Machine-learning estimates, not calculations

Task: estimate the ML-r2SCAN+rVV10 result for P63/mmc Nb4AlC3(0001) on P4/nmm LaOF(100) (remark: this method failed a lab check: work of separation).
Answer: interfacial work of separation 0.99 J m⁻²

Task: estimate the ML-r2SCAN+rVV10 result for Fm-3m TaN(100) on Fm-3m BaF2(110) (remark: this method failed a lab check: work of separation).
Answer: interfacial work of separation 0.8 J m⁻²